All values below are estimates from a machine-learned model of what the named method would give, not calculations or measurements. Some random noise has been added.

If ML-estimated DFT (r2SCAN) is used for the Sn (100)/B-terminated ZrB2 (0001) (aluminium diboride structure) boundary decorated with 10.6 atoms/nm² of H (remark: not checked against measurements), the resulting relaxed separation energy per unit area is 0.3 J/m².
Within the ML-estimated DFT (r2SCAN) approximation, the dopant segregation energy (positive if the dopant prefers the semiconductor interior to every interface site) for O at an interstitial site in the interfacial region of ZrRh3/Si (100) (remark: an idealized interface) takes the value -0.27 eV.
Going by ML-estimated r2SCAN+rVV10, the relaxed interfacial work of separation for Au (111) on Sr-terminated SrHfO3 (101) (orthorhombic perovskite structure) with 5.3 F atoms per square nanometre between them (remark: this method failed a lab check: a work of adhesion's change between two substrates) should be 0.91 J/m².
For a single Se2NV defect in diamond-cubic Ge (Fd-3m), the ML-estimated hybrid DFT (HSE06) cluster binding energy (isolated neutral vacancy and dopants minus the neutral cluster) is 6.10 eV.
The short answer is that the ML-estimated hybrid DFT (HSE06) binding energy (positive if they attract) (between neutral defects) for a vacancy of In next to interstitial Li in CuAu-I ordered InGaAs2 (P-4m2, an ordered alloy) is 1.64 eV.
For an overlayer of Os (0001) on CaF2 (111) (fluorite structure) with 6.7e14 Mg atoms per square centimetre at the buried interface (remark: this method failed a lab check: a work of adhesion's change between two substrates), the separation energy per unit area (after relaxation, impurity kept on the side that minimizes the energy) at the ML-estimated r2SCAN+rVV10 level of theory is about 1.1 J/m².
The entry for the complex formed when a single Cu interstitial joins a vacant site bordered by one B in substitutional positions in diamond-cubic Ge (Fd-3m) records the ML-estimated hybrid DFT (HSE06) trapping energy (energy released when the neutral cluster binds one more neutral interstitial) as about 3.6 eV.
The binding energy (positive if they attract) (between neutral defects) that ML-estimated hybrid DFT (HSE06) assigns to a barium dopant on a calcium site neighboring interstitial nickel in fluorite calcium fluoride is 1.06 eV.
For the Eb (neutral defects, energy cost of separating the pair) of the complex formed by a Bi-on-C substitution and the Au interstitial (Bi_{C}–Au_{i}) in 3C-SiC, ML-estimated hybrid DFT (HSE06) yields 1.4 eV.
Question: For the C_i defect at the plane of contact between Al (fcc) and Si (111) (remark: an idealized interface), what is the dopant segregation energy (best interface site relative to the semiconductor interior, negative if the interface is preferred) in ML-estimated DFT (r2SCAN)? Answer: -2.8 eV.
